Approximate values from a learned model for real and hypothetical materials (not first-principles results):

La8Au2C (No. 174) | ML-DFT-r2SCAN | N(EF) with SOC: 0.96 per eV per atom
Rb3Ba4Na2Bi3O11 (No. 60) | ML-DFT-r2SCAN | ionic dielectric constant: 8.6
Tl2InPuF6 (P21/c) | ML-r²SCAN+U | net magnetization: 0.294 T
SrAlB (Cmcm) | ML-DFT-r2SCAN | smallest principal Drude plasma energy ħω_p: 1.92 eV
Mg3Zr4Ga9Pt16 (No. 166) | ML-DFT-r2SCAN | ωp,max: 4.08 eV
cubic Cu3NbS4(100) with a rock-salt ErAs(100) overlayer | ML-r²SCAN+rVV10 | minimum distance across the interface d_min: 2.35 Å
CaSc2Ti7Ga27Au7 (No. 1) | ML-DFT-r2SCAN | interband contribution to ε2 at 3 eV: 20.8
La2C2Se (C2/c) | ML-DFT-r2SCAN | E-modulus: 88 GPa
TiNbV3Bi3Se5 (P4/mmm) | ML-r²SCAN+rVV10 | max. atomic moment: 2.03 μ_B
SrMg2TlF7 (No. 12) | ML-r²SCAN + SOC | energy separation of the spin-split valence bands: 0.00 meV
PuCoHgBi2O7 (No. 2) | ML-r²SCAN+U | energy separation to the next conduction band of the same spin: 0.06 eV
Y2Cu2Si3 (No. 63) | ML-DFT-r2SCAN | optical dielectric constant (imaginary part, 633 nm): 21.9
SrZr4Sn2 (No. 140) | ML-DFT-r2SCAN | g(EF): 0.74 per eV per atom
Ba2MnGa (No. 123) | ML-DFT-r2SCAN | interband contribution to ε2 at 1.5 eV: 17.5
SrGe4O9 (P321), Ge vacancy, in the growth that favours it most | ML-r²SCAN with HSE06 band edges (remark: further charges may be stable) | E_f(q = -1, EF = E_VBM): 8.28 eV
Ba6Ge3Bi8Au7 (No. 2) | ML-DFT-r2SCAN | cohesive energy Ec including the spin-orbit interaction: 3.26 eV atom⁻¹
AgCo2S4 (Fd-3m) | ML-DFT-r2SCAN | R at λ = 633 nm: 42.2 %
LaIrTiC (No. 160) | ML-DFT-r2SCAN | width of the hyperbolic region: 0.000 eV
rhombohedral Bi4Se3(0001)/TiO2(100) [P42/mnm] | ML-r²SCAN+rVV10 with HSE06 band edges (remark: this method failed a lab check) | Schottky barrier to the valence band: 2.96 eV
CaTi6Ni6Bi2As3 (No. 65) | ML-DFT-r2SCAN | DOS at EF: 0.469 per eV per atom
Na2CoN (No. 164) | ML-DFT-r2SCAN | energy of the lowest non-ferromagnetic order relative to the ferromagnetic state: -169 meV per magnetic atom
Li8Sb2Se (No. 71) | ML-r²SCAN shifted to the HSE06 gap | α_direct at λ = 589 nm: 0.5 per μm
Hf2B3 (Cmcm) | ML-DFT-r2SCAN | F_vib(298 K): 54 meV atom⁻¹
KSmTe4 (No. 125) | ML-r²SCAN+rVV10 | isochoric specific heat capacity (298 K): 0.207 J/(g K)
CH6ClNO (Pbcm) | ML-r²SCAN+rVV10 shifted to the HSE06 gap | ideal solar cell efficiency η (thickness L = 0.5 μm, direct absorption): 0.0 %
LaCoIrSn2 (P4/nmm) | ML-DFT-r2SCAN | fraction of daylight transmitted by a 10-nm-thick film: 29.6 %
K4Tl3InO8 (R-3m) | ML-r²SCAN shifted to the HSE06 gap | nc(589 nm): 2.06
Ni2TePd5Rh8 (R3) | ML-DFT-r2SCAN | elastic constant C13: 144 GPa
TiNi14Ge3Pt6 (No. 139) | ML-DFT-r2SCAN | g(EF): 0.73 per eV per atom
BaZrSe3 (No. 12) | ML-DFT-r2SCAN | r2SCAN-calculated gap in the absence of spin-orbit effects: 0.36 eV
YZr2Co9 (R-3m) | ML-DFT-r2SCAN | DOS at EF: 1.01 per eV per atom
BaHgSeF2 (P4mm) | ML-r²SCAN+rVV10 shifted to the HSE06 gap | nc(589 nm): 2.31